Estimates, from a fitted model

Columns: ML-estimated lattice thermal conductivity [W/(m K)]; ML-estimated indentation hardness [GPa]; ML-estimated formation energy [eV per atom]; ML-estimated tensile modulus [GPa]
IrS3 (iridium sulfide) = 20 10.7 -0.48 210
EuFeP2 (europium iron phosphide) = 5.1 5.1 -0.97 120
Ce0.3Sm0.7TiMg intermetallic = 4.2 1.99 -0.09 69
CeRu4Zn12 intermetallic = 3.1 4.89 -0.22 150
NiSb3 (nickel antimonide) = 3.7 4.18 -0.17 100
FeSn2S4 (iron tin sulfide) (C2/c) = 2.1 2.20 -0.51 53
CsNiSb = 1.5 2.30 -0.37 31
AlIn3Ge2 = 2.6 1.84 -0.02 45
Eu0.96Fe4Sb11.19As0.75 = 1.6 4.18 -0.22 130
La2InSb4Te2Rh2 = 1.8 3.88 -0.90 100
Pt0.96Ir0.04Sb2 (platinum iridium antimonide) = 5.9 6.8 -0.54 160
GeBi4Se7 = 0.78 1.10 -0.32 54
TbCdPt intermetallic = 2.9 4.07 -0.86 100
ScAs0.5N0.5 = 11 8.6 -1.66 190
HfGe3Sb4Te12 = 0.44 0.90 -0.28 50
Nb0.81CoSb0.9Bi0.1 = 3.7 7.2 -0.33 190
MnSnAs2 (manganese tin arsenide) = 3.4 2.43 -0.19 70
Hg3Ag2S (mercury silver sulfide) (P4_132) = 0.33 0.63 -0.09 30
Cs9BaAgSb4 = 0.31 0.87 -0.61 16
P4/nbm KLaTe4 = 1.1 1.39 -1.13 39
BeSnP2 (beryllium tin phosphide) = 28 8.1 -0.28 130
R-3 YSiO3 = 7.9 11.3 -3.52 160
EuBe2Sb2 (europium beryllium antimonide) (P-3m1) = 6.7 4.42 -0.50 80
Sr0.94Mo2.8Fe1.2Sb12.08 (strontium molybdenum iron antimonide) = 1.5 3.97 -0.17 120
FePd2Se4 = 3.3 2.48 -0.33 56
GeRu2Ta = 6.2 8.7 -0.51 300
Cmcm Pt3S = 3.8 3.22 -0.12 130
LuCuAu2 = 2.8 3.24 -0.57 100
Ca2YMoO6 (calcium yttrium molybdenum oxide) (P2_1/c) = 3.3 8.2 -3.07 170
Ba3GaSb3 = 0.8 2.16 -1.03 46
K2Cu2GeSe4 = 1.0 2.10 -0.74 38
V4Ga3SnP10 (vanadium gallium tin phosphide) = 7.1 7.8 -0.52 160